In place of calculations or measurements, all entries below give a machine-learned model's estimate of what the named method would yield. Some random noise has been added.

Q: What is the surrogate r²SCAN work of separation (relaxed separated slabs minus the joined interface, per unit area, with the impurity on its preferred side) for the Ir (111)/Al-terminated Ti3AlC2 (0001) interface with 7.0 atoms of oxygen per square nanometre (remark: not checked against measurements)? A: about 3.8 J/m2.
The surrogate r²SCAN number for the impurity-modified work of separation of the In (101)/MoN (0001) stack with an amount of sulfur equivalent to 1.15 ML between the layers (remark: not checked against measurements) is 1.51 J/m2.
With the surrogate r²SCAN functional, the work of separation (relaxed separated slabs minus the joined interface, per unit area, with the impurity on its preferred side) for K (110) on TiN (110) with a sheet density of 3.5e14 sulfur atoms per cm² where the two meet (remark: not checked against measurements) works out to 1.10 J/m2.
Density functional theory with surrogate r²SCAN puts the separation energy per unit area (after relaxation, impurity kept on the side that minimizes the energy) for the In (101)-on-ZnO (10-10) interface carrying 2.6e14 atoms/cm² of nitrogen (remark: not checked against measurements) at 1.10 J/m2.
Method: surrogate r2SCAN+rVV10; property: relaxed work of separation; structure: Ce (001) on Zr-terminated ZrB2 (0001) with a sheet density of 4.8e14 sulfur atoms per cm² where the two meet (remark: this method has passed no lab check, and failed one on pairs that react); value: about 2.6 J/m2.
For the relaxed work of separation (cost per unit area of detaching the film, with the impurity on the more favourable face) for Mo2C (101) covered first with nitrogen at an areal density of 13.0 nm^-2 and then with Co (0001) (remark: not checked against measurements), the surrogate r²SCAN value is 3.01 J/m2.
We consider Cd (0001) on B-terminated Ta2B (001) with 1.1e15 silicon atoms per square centimetre between them (remark: not checked against measurements), for which the surrogate r²SCAN relaxed interfacial work of separation is about 0.6 J/m2.
In surrogate r2SCAN+rVV10, the impurity-modified work of separation associated with an interface holding 4.0 atoms of nitrogen per square nanometre between Bi (0001) and tungsten carbide-type TaN (10-10) (remark: this method has passed no lab check, and failed one on pairs that react) is about 0.31 J/m2.
The surrogate r²SCAN result for the relaxed separation energy per unit area of NiAl (110) on MoB (110) with oxygen at 0.83 monolayer coverage where the two meet (remark: not checked against measurements) is 0.4 J/m2.
This section concerns Cu (001) on SnO (001) with oxygen at 0.44 monolayer coverage trapped beneath the film (remark: not checked against measurements), whose interfacial work of separation (both surfaces relaxed, impurity retained by the one that binds it more strongly) in surrogate r²SCAN is 1.2 J/m2.
Evaluating the film-substrate work of separation (including relaxation, with the impurity remaining on the surface where it is more stable) for Pt3Sn (111) in contact with AlF3 (01-12) across an interface containing 0.55 ML of carbon (remark: this method failed a lab check: a work of adhesion's change between two substrates) with surrogate r2SCAN+rVV10 gives 0.6 J/m2.
Q: What is the surrogate r2SCAN+rVV10 relaxed separation work for Be (0001) on MgF2 (101) with magnesium at a dose of 6.9e14 cm^-2 between them (remark: this method failed a lab check: a work of adhesion's change between two substrates)? A: about 0.89 J/m2.
Here the relaxed interfacial work of separation for Bi (0001) on W-terminated W2B (001) with a sheet density of 1.3e15 fluorine atoms per cm² between them (remark: not checked against measurements) is given by surrogate r²SCAN as 0.1 J/m2.
The entry for Cd (0001) on ReB2 (10-10) with sulfur at 0.92 monolayer coverage where the two meet (remark: this method has passed no lab check, and failed one on pairs that react) records the surrogate r2SCAN+rVV10 relaxed work of adhesion as 0.70 J/m2.
Density functional theory with surrogate r2SCAN+rVV10 puts the separation energy per unit area (after relaxation, impurity kept on the side that minimizes the energy) for the Ni (111)/N-terminated Ta2N (-12-11) junction incorporating fluorine at 3.9 atoms per nm² (remark: this method has passed no lab check, and failed one on pairs that react) at about 1.7 J/m2.
The separation energy per unit area (after relaxation, impurity kept on the side that minimizes the energy) obtained with surrogate r2SCAN+rVV10 for V (110) bonded to Zr-terminated Zr2SnC (0001) with hydrogen at 0.62 monolayer coverage in between (remark: this method has passed no lab check, and failed one on pairs that react) is 3.10 J/m2.
Evaluating the relaxed work of adhesion for the Ag (001)/V2C (110) junction incorporating 1.1e15 atoms/cm² of carbon (remark: not checked against measurements) with surrogate r²SCAN gives 0.7 J/m2.
The surrogate r2SCAN+rVV10 prediction for the work of adhesion (energy per area to part the interface into relaxed surfaces, leaving the impurity where the energy is lower) of Cd (0001) on CoSi (110) with 1.1e15 carbon atoms per square centimetre between them (remark: this method has passed no lab check, and failed one on pairs that react) is 0.9 J/m2.
